Rough figures, taken from calculations and perturbed at random

Calculations on the Si-Si pair (Si_Hf–Si_Hf) in baddeleyite-type HfO2 with approximate DFT-HSE06 yield an E_CBM - E(+/0) of 4.65 eV.